Surrogate-model predictions for known or invented materials (not calculations)

ML-r²SCAN predicts that Sc$_3$Al$_3$TeO$_{12}$ in P$\bar{3}$ has an E$_f$ of -3.0 eV per atom.

ML-r2SCAN+D3 predicts that amorphous Si$_{53}$Sb$_7$Se$_{40}$ (remark: a learned potential made the glass) has a ΔE$_f$ of -0.2 eV per atom.

ML-HSE06 predicts that MgSiTeO$_6$ in P312 has an E$_f$ of -2.0 eV per atom.

ML-r2SCAN with HSE06 band edges predicts that a N$_{Te}$ center in ordered BeTe$_{0.75}$Se$_{0.25}$ in P$\bar{4}$m2 (remark: further charges may be stable) has a (-/0) thermodynamic transition level above the valence band edge of 0.1 eV.

ML-r²SCAN predicts that Fe$_3$Si$_3$Ni$_2$ in Pm$\bar{3}$m has a resistivity ρ at 300 K of 25 μΩ·cm.

ML-HSE06 on a learned potential's paths gives Ac vacancy migration in AcAlGe$_3$S$_3$O$_3$ in Pm$\bar{3}$m (ion charge: 3, path: the easiest) a diffusion energy barrier of 2.4 eV.

ML-r2SCAN+rVV10 gives amorphous (TiO$_2$)$_{0.44}$(ZnO)$_{0.41}$(SiO$_2$)$_{0.08}$(BaO)$_{0.07}$ (remark: a learned potential made the glass) a mass density of 4.5 g/cm^3.

ML-r²SCAN gives antimony in palladium at 600 K a ΔG$_{seg}$ at grain boundaries of -0.4 eV.

ML-r²SCAN predicts that the Zn–Ti exchange defect in ZnAl$_2$TiN$_4$ in Pmn2$_1$ (charge: 0) has an E$_f$ (close antisite pair) of 1.2 eV.

ML-r²SCAN predicts that LaIr4Sn6 in I-42m has a predicted band-gap energy of 0.0 eV.

ML-r2SCAN with hybrid band edges predicts that the a-Nb$_{0.9}$La$_{0.1}$O$_{2.4}$–4H-SiC interface (remark: a learned potential made the glass; this method failed a lab check) has a conduction band discontinuity (Nb$_{0.9}$La$_{0.1}$O$_{2.4}$ relative to 4H-SiC) of -0.2 eV.

ML-r2SCAN+rVV10 predicts that In$_3$TaTe$_4$ in I$\bar{4}$3m has a direction-averaged phonon thermal conductivity of the isotopically pure crystal at 300 K from the Boltzmann transport equation with r2SCAN of 0.4 W/m-K.

ML-r2SCAN with hybrid band edges gives amorphous Zr0.7Er0.3N1.85 on 4H-SiC (remark: a learned potential made the glass; this method failed a lab check; 4f levels left out) a conduction band discontinuity (Zr$_{0.7}$Er$_{0.3}$N$_{1.85}$ relative to 4H-SiC) of -0.8 eV.

ML-HSE06 predicts that CaY$_2$H$_8$ in Immm has a predicted band-gap energy of 1.5 eV.

ML-r²SCAN gives a neutral V$_{Sn}$ center in SmPtSn in Pnma (Sn-rich) a formation energy of 2.6 eV.

ML-r2SCAN with HSE06 band edges gives a V$_{Ta}$ center in Ta$_2$Ni$_3$S$_8$ in Pbam (in the growth that favours it most) (remark: further charges may be stable) an E$_{form}$ (E$_F$ at midgap) of 3.1 eV.

ML-r²SCAN gives the (10-10) surface of Ta4IrC3 in P63/mmc a surface energy σ of 2.3 J m-2.

ML-r2SCAN+rVV10 gives a film of Sb$_2$Te(0001) on trigonal La$_2$O$_3$(0001) (remark: this method failed a lab check) an interface separation energy of 0.4 J m-2.

ML-r2SCAN+rVV10 gives a film of Os(0001) on Ti$_2$N(101) (remark: this method failed a lab check) a work of interfacial separation per unit area of 4.0 J m-2.

ML-r2SCAN+rVV10 predicts that Co$_3$SnBi in Pnma has an E$_f$ of 0.2 eV per atom.

ML-HSE06 predicts that In$_2$CrSbO$_8$ in Cmmm has a high-frequency dielectric constant ε$_∞$ of 5.5.

ML-r²SCAN gives a WSi$_2$/AlGaAs$_2$(110) Schottky junction a specific interfacial energy of 2.0 J m-2.

ML-r2SCAN+rVV10 predicts that amorphous Mo61Al21Hf18 oxide (remark: a learned potential made the glass) has an energy of formation of -2.7 eV per atom.

ML-r2SCAN+rVV10 with HSE06 band edges predicts that α-In$_2$Se$_3$ monolayer (tetrahedral In down) contacted by Ag(110) (remark: this method failed a lab check) has an n-type SBH of 0.1 eV.

ML-HSE06 gives K$_4$Ce$_3$PuS$_8$ in R$\bar{3}$m a high-frequency dielectric constant ε$_∞$ of 4.2.

ML-r2SCAN+rVV10 predicts that Sr$_2$TmNbO$_6$ in Imm2 has an E$_f$ of -3.5 eV per atom.

ML-r2SCAN+rVV10 gives Mg$_4$Sc$_6$Mn$_2$B$_2$S$_{19}$ in C2/c (remark: without LO-TO splitting) a highest phonon wavenumber at q = 0 (without LO–TO splitting) of 711 1/cm.

ML-r²SCAN gives Ag2Bi2S3Cl2 in P-1 an electronic dielectric permittivity ε$_{el}$ (r2SCAN meta-GGA) of 7.6.

ML-DD-r2SCANH with spin-orbit coupling predicts that BaGa2Ac2O7 in P21 has a predicted band-gap energy of 6.2 eV.

ML-r2SCAN+rVV10 with HSE06 band edges predicts that BP(110) with an AlTi$_4$N$_3$(0001) overlayer (remark: this method failed a lab check) has an n-type SBH of 1.1 eV.

ML-r²SCAN gives YSnTaO$_6$ in P$\bar{3}$1c a predicted band-gap energy of 4.0 eV.

ML-r2SCAN+U gives MgNi$_2$W$_3$O$_{12}$ in P2/c a modulus of rigidity (G) of 71 GPa.